Estimated by a model fitted to DFT

With estimated HSE06, we obtain for the (B(Hf) + La(Hf)) complex in hafnium(IV) oxide (Pca2_1, No. 29) (remark: shallow levels aren't counted) a charge-state transition level (2−/0) referenced to the VBM of 1.49 eV.